All values below are estimates from a machine-learned model of what the named method would give, not calculations or measurements. Some random noise has been added.

Within the estimated hybrid DFT (HSE06) approximation, the binding energy (positive if they attract) (between neutral defects) for a complex of substitutional Mn on the Si site and a Pt interstitial defect in HfSiO₄ (I4₁/amd, no. 141) takes the value 5.73 eV.
When the V_O–Zn_i pair in wurtzite BeO is treated with estimated hybrid DFT (HSE06), the association energy for neutral pair from neutral constituents (positive means attraction) is 3.8 eV.
Estimated hybrid DFT (HSE06) | the Cl_{i}–V_{Zn} complex in zinc-blende ZnTe | binding energy (positive if they attract) (between neutral defects) | 2.09 eV
For reference, the estimated hybrid DFT (HSE06) neutral complex binding energy for an adsorbed gold atom directly beside the As_Se substitutional defect in single-layer tungsten diselenide is about 1.96 eV.
Estimated E_b (positive = bound) for neutral defects for a substitutional nitrogen impurity at the tellurium site paired with scandium at an interstitial site in zinc-blende cadmium telluride (F-43m, No. 216) (estimated hybrid DFT (HSE06)): 2.8 eV.
According to estimated hybrid DFT (HSE06), the binding energy (positive if they attract) (between neutral defects) for Crᵢ–H_O in m-HfO₂ equals about 2.9 eV.
The estimated hybrid DFT (HSE06) prediction for the binding energy (positive if they attract) (between neutral defects) of the tellurium-cobalt pair (Te_O–Co_i) in baddeleyite (ZrO2) is 0.0 eV.
System: a defect pair in single-layer tungsten diselenide with tin on the W sublattice next to fluorine substituting for Se; functional: estimated hybrid DFT (HSE06); pair binding energy (neutral charge states, negative if unbound): 1.8 eV.
The estimated hybrid DFT (HSE06) E_b (> 0 is attractive) for neutral defects for a complex of Sc at an interstitial site and S on the O site in m-HfO₂ is 0.5 eV.
With the estimated hybrid DFT (HSE06) functional, the binding energy E_b (energy cost of separating the pair) for neutral pair from neutral constituents for a H atom occupying an O lattice site neighboring Cu in an interstitial position in tetragonal GeO₂ works out to 2.5 eV.
Based on estimated hybrid DFT (HSE06), the neutral complex binding energy for the 1NN complex of the Al_W substitutional defect with silicon occupying one S site in single-layer tungsten disulfide is estimated at about 1.3 eV.
Question: For Se on N's site next to interstitial B in wurtzite GaN (P63mc), what is the pair binding energy (neutral defects, positive if bound) in estimated hybrid DFT (HSE06)? Answer: -0.3 eV.
The binding energy of the complex (neutral defects, positive if bound) that estimated hybrid DFT (HSE06) assigns to a Sb–Sn defect pair (Sb$_{Se}$–Sn$_{Zn}$) in zinc-blende ZnSe is 2.9 eV.
In the case of Cr on Ti's site next to Si on Ti's site in rutile TiO2 (P42/mnm), the binding energy for neutral pair from neutral constituents (> 0 is attractive) from estimated hybrid DFT (HSE06) is 0.6 eV.
Using estimated hybrid DFT (HSE06), we find that the pair binding energy (positive = bound) for neutral defects for substitutional tungsten on the cerium site next to scandium at an interstitial site in fluorite ceria is 1.3 eV.
Q: What is the estimated hybrid DFT (HSE06) pair binding energy for neutral defects (positive means attraction) for C on Ga's site next to interstitial Cl in zinc-blende GaSb (F-43m)? A: about 0.8 eV.
With the estimated hybrid DFT (HSE06) functional, the binding energy of the complex for neutral pair from neutral constituents (energy cost of separating the pair) for a P_W-Naᵢ pair in 2H-tungsten(IV) sulfide works out to 1.49 eV.
